Predictions of a model fitted to DFT for possibly hypothetical materials (not simulated directly):

With ML-r2SCAN+rVV10, we obtain for monolayer GaSe on Sb(01-12) an ideal work of separation (unrelaxed) of 0.29 J/m².